| compound | space group | case | functional | remark | result |
|---|---|---|---|---|---|
| (100)-oriented TiMnRuAl surface | F-43m | - | an ML model of the study of adsorption in HSE06+D4 (starting from r2SCAN's structures) | - | E_ads of CH3 (HSE06+D4) -0.05 eV |
| amorphous Ta0.7Si0.3O2.35 on Ge | - | - | ML-r2SCAN with hybrid band edges | a learned potential made the glass; this method failed a lab check | ΔEc (Ta0.7Si0.3O2.35 relative to Ge) 1.86 eV |
| amorphous Al0.68Si0.18La0.14Ox | - | - | ML-HSE06 hybrid DFT | a learned potential made the glass | estimated band gap Eg including band-tail states 5.45 eV |
| amorphous Se0.56Ga0.21Te0.21S0.02 | - | - | ML-r2SCAN+rVV10 | a learned potential made the glass | Young's modulus 22.2 GPa |
| BiOI(001) on a Cu2HgGeS4(110) substrate | - | - | ML-r2SCAN+rVV10 | this method failed a lab check | ideal work of separation (W_sep) 0.20 J/m2 |
| Ba2YMoO6 | C2/m | - | ML-r2SCAN+U | without LO-TO splitting | highest optical phonon frequency at Γ 802 cm⁻¹ |
| NaIn3As2S2 | P-4m2 | - | ML-r2SCAN meta-GGA | - | estimated energy band gap 0.65 eV |
| Pt4Sn | I4/m | - | ML-DFT (PBEsol) | - | room-temperature resistivity 15.4 uOhm cm |
| KTlSe3 | Cmc2_1 | vacant K site | ML-r2SCAN with HSE06 band edges | further charges may be stable | transition level ε(0/-) measured from the VBM 0.22 eV |
| Th2SiGeO8 | F-43m | - | ML-r2SCAN meta-GGA | - | estimated energy band gap 4.74 eV |
| AlP/In0.4375Ga0.5625As0.4375P0.5625 on GaAs(001) | - | - | ML-HSE06 with spin–orbit coupling | this method failed a lab check | valence-band edge of AlP above that of In0.4375Ga0.5625As0.4375P0.5625 -0.73 eV |
| AlSnN3 | P-31m | - | ML-HSE06 hybrid DFT | - | estimated energy band gap 2.56 eV |